Approximate values: calculated results with some random noise added.

Modelling a nearest-neighbor Hᵢ–Oᵢ pair in orthorhombic hafnia (HfO₂) (Pca2₁, #29) with approximate HSE06, one finds that the metastable charge-state transition level (+1/0) under the CBM is about 3.4 eV.
At the approximate HSE06 level, the metastable charge-state transition level (-2/-3) under the CBM for As on Si's site next to a vacancy of Si in α-quartz SiO2 (P3221) (remark: As_Si–v_Si(-3) may not be converged) is about 2.92 eV.
Evaluating the metastable charge-state transition level (+2/+1) under the CBM for a nearest-neighbor As_{C}–As_{C} pair in cubic diamond (carbon) with approximate HSE06 gives about 1.54 eV.
Evaluating the metastable charge-state transition level (-1/-2) under the CBM for a nearest-neighbor C_{N}–Si_{N} pair in beta-silicon nitride (P6₃/m, #176) with approximate HSE06 gives about 2.0 eV.
Note that the approximate HSE06 metastable charge-state transition level (-2/-3) under the CBM for a nearest-neighbor Ca_{La}–Va_{La} pair in rhombohedral perovskite LAO is 4.87 eV.
